Estimated by a model fitted to DFT

GaAs, P in interstitial configuration with charge 0, zinc-blende by ML-r2SCAN → migration barrier 0.69 eV
cubic BN, nearest-neighbour pair of the O_N substitutional defect and interstitial Cl by ML-HSE06 → binding energy for O_N(+1) + Cl_i(+1) → O_N–Cl_i(+2) -0.72 eV
α-Al2O3, As on O's site next to Ti on Al's site by ML-predicted HSE06 → energy lowering upon pairing, As_O(+3) + Ti_Al(+1) → As_O–Ti_Al(+4) -0.61 eV
rutile GeO2, single B atom replacing Ge in the first coordination shell of Mn on the Ge sublattice by surrogate HSE06 → reaction energy gain for B_Ge(-1) + Mn_Ge(+1) → B_Ge–Mn_Ge(0) 0.88 eV
HfZrO4 (Pc), complex of silicon substituting for oxygen and tantalum on the zirconium site, an ordered alloy by ML-HSE06 (remark: shallow levels aren't counted) → ε(+5/+3) − E_V 2.57 eV
monoclinic HfO2, In on the Hf sublattice and the O_i defect on neighbouring sites by estimated HSE06 → binding energy of the neutral pair 0.9 eV
crystalline InGaZnO4, with Ga and Zn ordered in rows, Cd occupying one Ga site as a nearest neighbour of substitutional Ge on the In site by ML-HSE06 (remark: shallow levels aren't counted) → position of the +1/0 level above the VBM 0.41 eV
hafnon, HfSiO4, C_i(+2) by estimated r2SCAN → long-range migration barrier 1.76 eV